{"compound": "orthorhombic Ti5Ru6Zn", "space_group": "Immm", "method": "ML-r2SCAN meta-GGA", "bulk modulus [GPa]": 225}
{"compound": "Ir2VO7", "space_group": "C2/c", "system": "(110) surface", "method": "ML-r2SCAN meta-GGA", "adsorption energy of CO by r2SCAN [eV]": -1.83}
{"compound": "Ca2Ga2O5(010)/ThCl4(101) heterojunction", "method": "ML-r2SCAN+rVV10 with HSE06 band edges", "valence offset (film less substrate) [eV]": 0.64}
{"compound": "B-terminated TiB2(0001)/Ni(111) interface", "method": "ML-r2SCAN+rVV10", "remark": "this method failed a lab check", "work of separation [J/m²]": 5.13}
{"compound": "tetragonal SnGeO4(1 0 0) slab", "space_group": "I4_1md", "method": "ML-r2SCAN+U", "ionization potential [eV]": 7.99}
{"compound": "tetragonal CrH12RuC18N6", "space_group": "P4_2/nnm", "method": "ML-r2SCAN+rVV10", "predicted band gap [eV]": 1.63}
{"compound": "KTaO3/LaY0.25Sc0.75O3 heterojunction, strained to Ba0.5Ca0.5SnO3 (001)", "method": "an ML model of a dielectric-dependent hybrid+SOC", "remark": "this method failed a lab check", "hole barrier from the first layer into the second [eV]": 0.03}
{"compound": "trigonal CrTiTaO6", "space_group": "P312", "method": "ML-r2SCAN meta-GGA", "shear modulus [GPa]": 119}
{"compound": "R-3m PdCoO2(0001) on Cmc21 BaZnF4(010)", "method": "ML-r2SCAN+rVV10", "remark": "this method failed a lab check", "work of separation [J/m²]": 1.00}
{"compound": "MgAl2Se4(0001)/CdSiAs2(110) stack", "method": "ML-r2SCAN+rVV10", "remark": "this method failed a lab check", "work of separation [J/m²]": 0.19}
{"compound": "trigonal Nb3CdB5", "space_group": "P-3m1", "method": "ML-r2SCAN meta-GGA", "predicted band gap [eV]": 0.00}
{"compound": "orthorhombic Zr34Ga3N30", "space_group": "Cmmm", "method": "ML-r2SCAN meta-GGA", "resistivity at 300 K [μΩ cm]": 58}